Estimated by a model fitted to DFT

According to ML-estimated r²SCAN+rVV10, a cubic Laves phase YNi2(111)/monoclinic Cu6Sn5(110) stack has an interfacial work of separation of 3 J m-2.
According to ML-estimated r²SCAN+rVV10, the interface between Ce(001) and rock salt-structured VN(001) (remark: this method has passed no lab check, and failed one on pairs that react) has an interfacial work of separation of 2.5 J m-2.
At the ML-estimated r²SCAN+rVV10 level, a perovskite Ti3AlN(100)/cubic Si(100) stack (remark: this method failed a lab check: work of separation) shows an interfacial work of separation of 2.5 J m-2.
At the ML-estimated r²SCAN+rVV10 level, Pm-3m YZn(110) on Immm Ti3B4(001) shows an interfacial work of separation of 2.5 J m-2.
According to ML-estimated r²SCAN+rVV10, a tetragonal TaMoN(001)/NaCl-type GdSb(100) stack has an interfacial work of separation of 1.9 J m-2.
According to ML-estimated r²SCAN+rVV10, Pnma SrCaSn(100) on C2/c LiTa3O8(110) has an interfacial work of separation of 1.2 J m-2.
At the ML-estimated r²SCAN+rVV10 level, a cubic RuAl(110)/hexagonal Ti3Se4(10-10) stack shows an interfacial work of separation of 1.9 J m-2.
According to ML-estimated r²SCAN+rVV10, the interface between Au(111) and CrB-structured YSi(010) (remark: this method has passed no lab check, and failed one on pairs that react) has an interfacial work of separation of 2.5 J m-2.
According to ML-estimated r²SCAN+rVV10, a hexagonal VP(10-10)/cubic GeTe(111) stack (remark: this method failed a lab check: work of separation) has an interfacial work of separation of 0.8 J m-2.
According to ML-estimated r²SCAN+rVV10, a tetragonal AcOCl(001)/monoclinic BaBiO3(010) stack has an interfacial work of separation of 1 J m-2.
According to ML-estimated r²SCAN+rVV10, a tetragonal TaP(101)/rhombohedral RbDyO2(0001) stack (remark: this method failed a lab check: work of separation) has an interfacial work of separation of 0.6 J m-2.
According to ML-estimated r²SCAN+rVV10, F-43m InP(111)B on P4/mmm K2PdCl4(100) has an interfacial work of separation of 0.3 J m-2.